ML estimates for real and hypothetical materials

| formula | symmetry | case | theory | remark | result |
|---|---|---|---|---|---|
| TiHfPb₂O₆ | P4mm, no. 99 | (2 1 0) surface | ML-r2SCAN | - | surface energy σ 1.01 J/m2 |
| AlSb/CdMgSe (31.25% Cd) heterojunction (substrate: AlSb(110)) | - | - | ML-HSE06+SOC | this method failed a lab check | conduction band discontinuity ΔEc (positive if higher in Cd₀.₃₁₂₅Mg₀.₆₈₇₅Se) -0.87 eV |
| Pd(111)/ML antimonene contact | - | - | ML-r²SCAN+rVV10 | - | unrelaxed interfacial cleavage energy 2.09 J/m2 |
| URh₂Tl₂S₆ | C2/m, no. 12 | - | ML-HSE06 | - | predicted band gap 1.30 eV |
| NiFeZr₂Sb₂ | Pnnm, no. 58 | Ni–Fe exchange defect, charge: 0 | ML-r2SCAN | - | antisite pair formation energy (nearby sites) 0.31 eV |
| Mo₃WV₂ | Cmmm, no. 65 | - | ML-r2SCAN | - | unscreened plasma frequency 7.05 eV |
| CsC₄O₃N₂H₄I | P1̄, no. 2 | - | ML-HSE06 | - | predicted band gap 3.87 eV |
| Ag₆In₄Nb₃O₁₁ | R3m, no. 160 | - | ML-r2SCAN | - | predicted band gap 0.00 eV |
| SnEuBr₄ | P2/m, no. 10 | (0 0 1) surface | ML-r2SCAN | - | ionisation energy 4.09 eV |
| KRbI2 | P4/mmm | - | ML-r²SCAN+rVV10 | - | effective mass of holes 1.73 m₀ |
| Zr₃Hf₃YN | P6₃/m, no. 176 | - | ML-r2SCAN | - | B0 101 GPa |
| amorphous aluminum-antimony-selenium-sulfur (4 at.% Al, 24 at.% Sb, 69 at.% Se and 3 at.% S) | - | - | ML-r²SCAN with HSE06's shift | a learned potential made the glass; this method failed a lab check | predicted optical gap E_opt from Tauc extrapolation 1.21 eV |
| SnNi₃S₄ | I4̄2m, no. 121 | - | ML-r2SCAN | - | B0 84 GPa |
| amorphous tungsten-cobalt alloy (57 at.% W and 43 at.% Co) | - | - | ML-r2SCAN | a learned potential made the glass; the modulus is about 15% above a fully relaxed glass's | modulus of elasticity 205 GPa |
| Y3GaCo2Se3O18 | P-1 | - | ML-r²SCAN+U and HSE06 | - | electronic contribution to the dielectric constant 3.89 |
| W₂Ga₃Li₃O₁₂ | P1̄, no. 2 | - | ML-HSE06 | - | predicted band gap 4.51 eV |